Surrogate-model predictions

According to ML-r2SCAN+rVV10, the ZrTe5(010) (Cmcm)/TbMg(100) (Pm-3m) interface has a work of separation of 2.35 J/m².
At the ML-r2SCAN+rVV10 level, the YAg(110) (Pm-3m)/GaN(110) (F-43m) interface (remark: this method failed a lab check: work of separation) shows a work of separation of 2.36 J/m².
According to ML-r2SCAN+rVV10, VSi-terminated A15-structured V3Si(001) covered by Cd(0001) (remark: this method has passed no lab check, and failed one on pairs that react) has a work of separation of 2.07 J/m².
At the ML-r2SCAN+rVV10 level, the YSi(010) (Cmcm)/MgI2(01-11) (P-3m1) interface (remark: this method failed a lab check: work of separation) shows a work of separation of 0.78 J/m².
At the ML-r2SCAN+rVV10 level, the TaSi2(0001) (P6422)/V2AlC(0001) (P63/mmc) interface shows a work of separation of 5.82 J/m².
At the ML-r2SCAN+rVV10 level, the W2B(101) (I4/mcm)/FePd(101) (P4/mmm) interface shows a work of separation of 4.32 J/m².
According to ML-r2SCAN+rVV10, the Ir4Si5(001) (P21/m)/Ta2AlC(0001) (P63/mmc) interface has a work of separation of 4.56 J/m².
At the ML-r2SCAN+rVV10 level, tugarinovite-structured WO2(100) covered by Ti(0001) (remark: this method has passed no lab check, and failed one on pairs that react) shows a work of separation of 3.79 J/m².
At the ML-r2SCAN+rVV10 level, the Ni3Ge(110) (Pm-3m)/Ge3N4(10-10) (P31c) interface (remark: this method failed a lab check: work of separation) shows a work of separation of 3.03 J/m².
At the ML-r2SCAN+rVV10 level, the TiB(001) (Pnma)/BaZrO3(100) (Pm-3m) interface (remark: this method failed a lab check: work of separation) shows a work of separation of 3.29 J/m².
According to ML-r2SCAN+rVV10, the Ni3C(01-12) (R-3c)/InI(010) (Cmcm) interface (remark: this method failed a lab check: work of separation) has a work of separation of 2.07 J/m².
At the ML-r2SCAN+rVV10 level, the RuB2(110) (Pmmn)/ScPt3(110) (Pm-3m) interface shows a work of separation of 4.45 J/m².
According to ML-r2SCAN+rVV10, Pm-3m ErMg(110) on Fm-3m Rb2TeCl6(100) (remark: this method failed a lab check: work of separation) has a work of separation of 1.07 J/m².
According to ML-r2SCAN+rVV10, the Cu2GeTe3(010) (Imm2)/MoP(0001) (P-6m2) interface has a work of separation of 2.75 J/m².
At the ML-r2SCAN+rVV10 level, the TlBr(110) (Pm-3m)/GaN(110) (F-43m) interface shows a work of separation of 0.66 J/m².
According to ML-r2SCAN+rVV10, the WC(11-20) (P-6m2)/CuSe2(010) (Pnnm) interface has a work of separation of 2.4 J/m².
According to ML-r2SCAN+rVV10, Pm-3m BaSnO3(110) on Cmc21 BaMgF4(010) has a work of separation of 1 J/m².
At the ML-r2SCAN+rVV10 level, β-NaFeO2-structured LiGaO2(100) covered by CoAl(110) (remark: this method failed a lab check: a work of adhesion's change between two substrates) shows a work of separation of 1.98 J/m².
According to ML-r2SCAN+rVV10, the Os(0001) (P63/mmc)/Mo2C(010) (Pbcn) interface has a work of separation of 5.4 J/m².
According to ML-r2SCAN+rVV10, I4/mcm Ta2B(001) on Fd-3m ZnGa2O4(100) (remark: this method failed a lab check: work of separation) has a work of separation of 4.26 J/m².
According to ML-r2SCAN+rVV10, the SrTiN2(001) (P4/nmm)/ScPdSb(100) (F-43m) interface has a work of separation of 0.94 J/m².
According to ML-r2SCAN+rVV10, the Ni2Ge(100) (Pnma)/Re(0001) (P63/mmc) interface has a work of separation of 3.79 J/m².
According to ML-r2SCAN+rVV10, Mo(110) on LiCl(110) (rock salt structure) (remark: this method failed a lab check: a work of adhesion's change between two substrates) has a work of separation of 0.78 J/m².
At the ML-r2SCAN+rVV10 level, P-6m2 LiPd(0001) on Pnma Cr3C2(001) shows a work of separation of 3.33 J/m².